Output of a DFT surrogate for known or invented materials

Formula  Symmetry  Functional  Remark  Result
IrGaGe  R-3m  ML-r2SCAN  -  formation energy -0.29 eV/atom
Ac2GaN3  Cmc21  ML-r²SCAN+rVV10  -  hole mass 1.26 m_e
a-BaGeOx (Ba:Ge = 69:31)  -  ML-r²SCAN+rVV10  a learned potential made the glass  formation energy -2.70 eV/atom
Ti2Mn3Be2CoIr3W  No. 2  ML-r2SCAN  -  formation energy -0.44 eV/atom